# Estimates from a network trained on simulations for materials that may not exist

| crystal | method | remark | gate electrode EWF [eV] |
|---|---|---|---|
| crystalline Ni3Al on amorphous Al2O3 with 2 O/nm² between them | ML-DFT (r2SCAN) | a learned potential made the glass; this method failed a lab check | 4.90 |
| PtSi/a-Al2O3, with 7 O/nm² at the interface | ML-DFT (r2SCAN) | a learned potential made the glass; this method failed a lab check | 5.01 |
| FeRe/a-HfO2 | ML-DFT (r2SCAN) | a learned potential made the glass; this method failed a lab check | 4.21 |
| Ru3La/a-SiO2 | ML-DFT (r2SCAN) | a learned potential made the glass; this method failed a lab check | 3.24 |
| Tc3Ta on amorphous ZrO2 | ML-DFT (r2SCAN) | a learned potential made the glass; this method failed a lab check | 4.14 |
| crystalline Mo3TiN4/a-ZrO2 | ML-DFT (r2SCAN) | a learned potential made the glass; this method failed a lab check | 3.80 |
| Zr3Cu/a-Al2O3, with 4.5 O/nm² at the interface | ML-DFT (r2SCAN) | a learned potential made the glass; this method failed a lab check | 3.71 |
| largely disordered Tl3Si/a-HfSiO4 | ML-DFT (r2SCAN) | a learned potential made the glass; this method failed a lab check | 4.07 |
| crystalline BeCr/a-HfSiO4 | ML-DFT (r2SCAN) | a learned potential made the glass; this method failed a lab check | 4.21 |
| crystalline Ru3Sb/a-HfO2 | ML-DFT (r2SCAN) | a learned potential made the glass; this method failed a lab check | 4.59 |
| BaNi/a-HfO2 | ML-DFT (r2SCAN) | a learned potential made the glass; this method failed a lab check | 3.30 |
| ScZn/a-HfO2, with 2 O/nm² at the interface | ML-DFT (r2SCAN) | a learned potential made the glass; this method failed a lab check | 3.49 |